Predictions of a model fitted to DFT for real and hypothetical materials (not first-principles results)

According to ML-r2SCAN+rVV10, La9YSc2Te6S12 [P-1] has a predicted band gap of 1.71 eV.